Estimated by a model fitted to DFT

At the ML-r2SCAN+rVV10 level, I4/mcm Cr5B3(112) on R-3m B6P(01-12) (remark: this method failed a lab check: work of separation) shows a work per unit area to separate the interface into two free surfaces of 3.92 J m-2.
According to ML-r2SCAN+rVV10, Ccce AuSn4(110) on P-62m Pd2Si(10-10) has a work per unit area to separate the interface into two free surfaces of 2.19 J m-2.
At the ML-r2SCAN+rVV10 level, a film of PtSi (100) on ThNi2 (10-10) shows a work per unit area to separate the interface into two free surfaces of 4.31 J m-2.
At the ML-r2SCAN+rVV10 level, a film of cubic La (100) on Mg2NF (100) (remark: this method failed a lab check: work of separation) shows a work per unit area to separate the interface into two free surfaces of 1.34 J m-2.
At the ML-r2SCAN+rVV10 level, R-3m Bi(01-12) on P-3m1 Co2AlSi2(0001) shows a work per unit area to separate the interface into two free surfaces of 1.34 J m-2.
According to ML-r2SCAN+rVV10, a film of TiC (100) on Ba2ZnN2 (101) (remark: this method failed a lab check: work of separation) has a work per unit area to separate the interface into two free surfaces of 0.63 J m-2.
At the ML-r2SCAN+rVV10 level, a film of LuNiSb (110) on TiS3 (001) shows a work per unit area to separate the interface into two free surfaces of 1.36 J m-2.
At the ML-r2SCAN+rVV10 level, La(111) on Nb2C(01−11) (anti-CdI2 structure) (remark: this method has passed no lab check, and failed one on pairs that react) shows a reversible work per unit area to separate the interface into two free surfaces of 2.67 J m-2.
According to ML-r2SCAN+rVV10, a film of GaSb (111)A on PbSe (111) has a work per unit area to separate the interface into two free surfaces of 0.59 J m-2.
According to ML-r2SCAN+rVV10, a film of Pd3Sn (111) on CaPtF6 (11-20) (remark: this method failed a lab check: work of separation) has a work per unit area to separate the interface into two free surfaces of 0.8 J m-2.
According to ML-r2SCAN+rVV10, a film of AuSn4 (001) on Hf (0001) has a work per unit area to separate the interface into two free surfaces of 2.86 J m-2.
At the ML-r2SCAN+rVV10 level, Fm-3m YH2(110) on Pnma YAlO3(001) (remark: this method failed a lab check: work of separation) shows a work per unit area to separate the interface into two free surfaces of 1.89 J m-2.